Estimates for ideal, clean interfaces

Calculations on Cu3Au-type VIr3(111) on top of rhombohedral ScCl3(0001) with ML-estimated r²SCAN+rVV10 (remark: this method failed a lab check: work of separation) yield a work of separation of 0.32 J/m2.